Approximate values: calculated results with some random noise added.

Approximate r2SCAN meta-GGA puts the energy of segregation per defect for a Σ3(112) boundary in molybdenum, modeled in a 2-fold cell, with C occupying interstitial void 3 and S substituting for Mo at the compressed site at about -0.59 eV.
The approximate r2SCAN meta-GGA data give the association energy ((Mg(Ti)-H(i))^{2+} from Mg(Ti)^{+} + H(i)^{+}, energy released on pairing) for Mg(Ti)–H(i) in anatase (TiO2) (remark: the host may rearrange around Mg_Ti–H_i(+2); the host may rearrange around Mg_Ti(+1)) as about 0.3 eV.
Estimated vacancy formation energy (VFE) for diffusion of rhodium-site niobium via rhodium vacancies in fcc Rh (approximate r2SCAN meta-GGA): about 2.05 eV.
For reference, the approximate r2SCAN meta-GGA trap level Et − Ev (+/0) for Al(Sn) in rutile SnO2 is about -0.53 eV.
The value we adopt for the approximate r2SCAN meta-GGA energy of segregation to the interface from within Si0.75Ge0.25 of substitutional Sb on Ge or Si sites at the Si/Si0.75Ge0.25(001) heterointerface (1.66×10¹⁴/cm²) (remark: the alloy is an ordered stand-in) is 0.02 eV.
With exchange and correlation described by approximate r2SCAN meta-GGA, the activation energy for diffusion for Re migration by the vacancy mechanism in Cu (Fm-3m, fcc, on Cu's site, paired with a vacancy of Cu) (remark: The lowest form has the vacancy as far from the guest as the definition allows, so they may repel, and be kept together only by the definition) is 2.27 eV.
The approximate HSE06 + spin-orbit coupling functional places the valence band discontinuity ΔEv (positive if higher in InAs) for InAs/Al0.125Ga0.875Sb on GaSb(110) at about -0.54 eV.
What does approximate HSE06 hybrid DFT give for the interfacial segregation energy (Ge bulk reference) of B in place of Ge or Si at the interface of Si0.5Ge0.5 on Ge(001) (1.55×10¹⁴ per cm²) (remark: the alloy is an ordered stand-in)? about 0.03 eV.
The approximate HSE06 hybrid DFT data give the trap depth Ec − Et (2+/+) for S(Ge)–O(i) in diamond-cubic Ge as 0.10 eV.
The value we adopt for the approximate r2SCAN meta-GGA upper bound to the energy barrier for migration in three dimensions of W migration by the interstitial mechanism in YOF (R-3m, rhombohedral, charge +6) (remark: r2SCAN's barrier changed by -1.82 eV from the smaller supercell to the larger, so it may not be converged in the cell's size; In r2SCAN another form that isn't compact lies up to 0.2 eV below the one that the barrier counts from; In r2SCAN the search met a form with two or more host atoms on other elements' sites, 4.0 eV under the path's top; The r2SCAN search in 96 sites also met a path whose top is at only about 1.3 eV; The lowest form's or the saddle's largest moves, in the smaller cell and then in HSE06, add up to over 0.8 Å, so HSE06's value is less sure) is 4.1 eV.
Approximate r2SCAN with HSE06 band edges n-type barrier height for InGaP2(110) with a PtGe2 overlayer (remark: this method failed a lab check: a barrier's change between two contacts on one III–V crystal; this method failed a lab check: a barrier's change between two nitrides or other such compounds on Si or Ge): about 1.32 eV.
Approximate r2SCAN meta-GGA predicts the metastable trap level Et − Ev (+/0) for Ge(Al)–Y(Al) in corundum (Al2O3) to be about 5.1 eV.
Checked the approximate r2SCAN meta-GGA association energy ((La(Hf)-Sr(Hf))^{3-} from La(Hf)^{-} + Sr(Hf)^{2-}, energy released on pairing) for La(Hf)–Sr(Hf) in polar orthorhombic HfO2 (No. 29) and got about -0.14 eV.
Estimated trap depth Ec − Et (+/-) for S(O)–Sc(Hf) in monoclinic HfO2 (remark: a level of S_O–Sc_Hf may be missing) (approximate HSE06 hybrid DFT): about 3.45 eV.
